Properties predicted by machine learning for real and hypothetical materials (not simulated directly)

Formula	Symmetry	Theory	Remark	Result
TiS4	P4/mcc	ML-r2SCAN meta-GGA	-	electrical resistivity at 300 K 60 μΩ·cm
TaNb3V3Ge7 (301)	#8	ML-r2SCAN meta-GGA	-	work function 4.37 eV
AlAs1−xSbx (x = 0.375)/Al0.5Ga0.5As0.75Sb0.25 on a (001) GaAs substrate	-	ML-HSE06 with spin–orbit coupling	this method failed a lab check	valence band offset ΔEv (positive if lower in Al0.5Ga0.5As0.75Sb0.25) -0.04 eV
Ca2PtSe6O18 (150)	#63	ML-r²SCAN+rVV10	-	ionization energy 6.05 eV